PuO2(CrO3) (P21/m) | ML-r2SCAN+rVV10 shifted to the HSE06 gap | photovoltaic efficiency limit of a 0.5 μm film from direct optical transitions: 8.7 %
BaPd2Sn2 (P21/m) | ML-r2SCAN meta-GGA | solar absorptance of an opaque sample: 35.9 %
Zr(SbO4)F (C2/m) | ML-r2SCAN meta-GGA | second-order elastic constant C12: 67 GPa
Sr2Pt3AgAl4 (P-4m2) | ML-r2SCAN meta-GGA | free-carrier plasma energy without interband screening: 4.59 eV
Ti9V5In6Ir5 (Pm-3m) | ML-r2SCAN meta-GGA | Debye temperature T_D: 364 K
TlLaP2O7 (P21/c) | ML-r2SCAN+U | vib. free energy (298 K): 47 meV/atom
C16H14ITa5 (P21) | ML-r2SCAN+rVV10 | predicted lowest direct bandgap including spin-orbit interaction: 1.41 eV
ordered Hg0.5Zn0.5O (I41/a) | ML-r2SCAN meta-GGA | average sound speed v_avg: 1.54 km s⁻¹
CaDy2Ti2PtO9 (P-1) | ML-r2SCAN meta-GGA | conduction-band polaron binding energy: 171 meV
ZnInAsSe (R3m) | ML-r2SCAN+rVV10 and r2SCAN | largest squared electromechanical coupling coefficient for thickness vibration: 0.13 %
Sc3RhGa2AlSn2 (Amm2) | ML-r2SCAN meta-GGA | cohesive energy with SOC: 4.35 eV/atom
Sr5HfTiPt6 (Immm) | ML-r2SCAN meta-GGA | 700–1350 nm absorption cross section per volume of a sphere in water in the small-particle limit: 6.44 μm²/μm³
Ba3Ga2Sn4 (C2/m) | ML-r2SCAN meta-GGA | second-order elastic constant C66: 29.3 GPa
In2SnO5 (P21/m) | ML-r2SCAN+rVV10 shifted to the HSE06 gap | direct absorption edge (α = 1 μm⁻¹): 3.09 eV
Li7NbSe6 (R3) | ML-HSE06 hybrid DFT | electronic zero-frequency reflectivity R(0): 0.147
NbRhGa5 (P4/mmm) | ML-r2SCAN meta-GGA | Young's modulus E: 129 GPa
M'-DyTaO4 | ML-r2SCAN meta-GGA | energy difference between the first and second conduction bands: 0.13 eV
ScMgZr (P4/nmm) | ML-r2SCAN meta-GGA | 700–1350 nm absorption cross section per volume of a sphere in water in the small-particle limit: 4.18 μm²/μm³
Si1−xGex (x = 0.25)/Si1−xGex (x = 0.9375) interface (substrate: Si0.875Ge0.125(001)) | ML-HSE06 with spin–orbit coupling | predicted E_g(first layer): 0.99 eV
Hf2CSe (P63/mmc) | ML-r2SCAN meta-GGA | Debye temperature T_D: 420 K
ZrLi4Ni (C2/m) | ML-r2SCAN meta-GGA | B/G: 1.85
BaB6 (Pm-3m) | ML-r2SCAN meta-GGA | imaginary part of the relative permittivity at 633 nm: 2.9
NiIrB (Cmcm) | ML-r2SCAN meta-GGA | highest magnetic moment on any atom: 0.39 μB
ScHf4O5 (I422) | ML-r2SCAN meta-GGA | crystal binding energy relative to isolated atoms: 7.27 eV/atom